# Values estimated by a neural network for possibly hypothetical materials (not calculations)

a-ZrO2 with a largely disordered BaGa overlayer by ML-r2SCAN (remark: a learned potential made the glass; this method failed a lab check) => Φ_m,eff 3.50 eV